Machine-learning estimates, not calculations

With estimated r²SCAN+rVV10, we obtain for the L12 NbIr₃(110)/orthorhombic Sr₂PdO₃(001) interface (remark: this method failed a lab check: work of separation) a work of interfacial separation of 2.1 J m-2.
Calculations on the hexagonal Cd(0001)/rhombohedral CsICl₂(011̄2) interface with estimated r²SCAN+rVV10 (remark: this method failed a lab check: work of separation) yield a work of interfacial separation of 0.3 J m-2.
Calculations on the rhombohedral MgTiO₃(011̄2)/tetragonal Si₃Ge(112) [diamond structure (110)] interface with estimated r²SCAN+rVV10 yield a work of interfacial separation of 1.4 J m-2.
With estimated r²SCAN+rVV10, we obtain for a Sr(001)/Mo₂N(101) stack (remark: this method has passed no lab check, and failed one on pairs that react) a work of separation (WoS) of 2.4 J m-2.